# Estimates from a network trained on simulations for known or invented materials (not simulated directly)

With ML-r2SCAN+rVV10, we obtain for Pd3P2S8(0001) [P-3m1] with a ZrGeTe4(010) [Cmc2_1] overlayer (remark: this method failed a lab check) a work of separation of 0.12 J/m².
With an ML model of a dielectric-dependent hybrid + SOC, we obtain for the junction between LaAlxSc1−xO3 (x = 0.5) and KTaO3, pseudomorphic on LaAlO3(001) (remark: this method failed a lab check) a hole barrier from the first layer into the second of 0.24 eV.
Calculations on non-crystalline La31.8Hf9.6Al2.2O29.4N27.1 with ML-r2SCAN with HSE06's shift (remark: a learned potential made the glass; this method failed a lab check) yield an estimated Tauc gap of 2.92 eV.
With ML-DFT-PBEsol, we obtain for KPd4CdC2 (I-42m) a formation energy of 0.02 eV per atom.